TaSc on top of amorphous SiO2 by ML-r2SCAN meta-GGA (remark: a learned potential made the glass) => work of adhesion Wad for rigid separation 3.5 J m⁻²
hexagonal SrPd5(10-10) deposited on rhombohedral CdCl2(0001) by ML-r2SCAN+rVV10 with HSE06 band edges (remark: this method failed a lab check) => n-type barrier height 0.4 eV
orthorhombic Zr2Pt4In3 in Cmce, neutral missing Zr atom, Zr-rich by ML-DFT (PBEsol) => ΔEf 2.8 eV
orthorhombic Mn2Nb3Ge4S11 in Immm by ML-r2SCAN meta-GGA => heat of formation -0.8 eV per atom
Mg2Ag3Zn4 in C2/m, (20-1) surface by ML-RPBE => hydrogen adsorption energy calculated with the RPBE functional 0.2 eV
BaLaGe2O6 in Imm2 by ML-r2SCAN meta-GGA => heat of formation -2.5 eV per atom
CsMn2V2O7Cl in Pma2, (010) surface, from the bulk band edges by ML-HSE06 hybrid DFT => E_vac − E_VBM 6.4 eV
tetragonal V4MoZr3 in I4/mmm by ML-r2SCAN meta-GGA => predicted VBM–CBM gap 0.0 eV
Nb2Co3BO11 in P1 by ML-r2SCAN meta-GGA => heat of formation -2.0 eV per atom
monoclinic Rb2AgInBr6 in P2_1/c by ML-r2SCAN+rVV10 => predicted VBM–CBM gap 1.3 eV
monoclinic Mg6ZnIn5 in P2/m by ML-r2SCAN meta-GGA => K0 48 GPa
Pb4Ho3ScO14 in R-3m by ML-r2SCAN meta-GGA => valence-band hole effective mass 1.7 m_0
Ge0.9375Sn0.0625/ZnSe on InP(001) by ML-HSE06 with spin–orbit coupling (remark: this method failed a lab check) => conduction-band edge of ZnSe above that of Ge0.9375Sn0.0625 0.4 eV
orthorhombic SrPtO3(100) slab in Cmcm, from the bulk band edges by ML-HSE06 hybrid DFT => E_vac − E_VBM 5.1 eV
P-3m1 Sb2Te(0001) on P63mc AlN(0001)B, fit 4 by ML-r2SCAN+rVV10 (remark: this method failed a lab check) => separation work 0.9 J m⁻²
rhombohedral SrMnF6(11-20) slab in R-3, from the bulk band edges by ML-r2SCAN meta-GGA => E_vac − E_VBM 9.7 eV
amorphous Si0.7Ti0.3O2/InGaAs2 heterojunction by ML-r2SCAN with hybrid band edges (remark: a learned potential made the glass; this method failed a lab check) => conduction band discontinuity (barrier for electrons) 2.8 eV
monoclinic Na2Y6Sn4HgS16 in Cm by ML-r2SCAN, without spin-orbit coupling, over all directions => CBM effective mass 0.9 m_0
amorphous zinc gallium tungsten oxide (Ga/(Zn+Ga+W) = 0.22, W/(Zn+Ga+W) = 0.05) by ML-r2SCAN with HSE06's shift (remark: a learned potential made the glass; this method failed a lab check) => predicted Tauc optical gap 2.8 eV
monoclinic Ga2OCl4 in C2/m by ML-r2SCAN+U+rVV10 => K0 24 GPa
monoclinic InGa3(BO3)4 in P2_1/c by ML-r2SCAN+rVV10 => valence-band hole effective mass 5 m_0
Ba3LaTe2O9 in C2/c by ML-HSE06 hybrid DFT => predicted VBM–CBM gap 0.1 eV
Sc2PbTe in P4/mmm, (110) surface by ML-r2SCAN+rVV10 => work function Φ 3.9 eV
amorphous S-Mn-Se (28 at.% Mn and 21 at.% Se, balance S) by ML-r2SCAN+rVV10 (remark: a learned potential made the glass) => energy of formation -0.3 eV per atom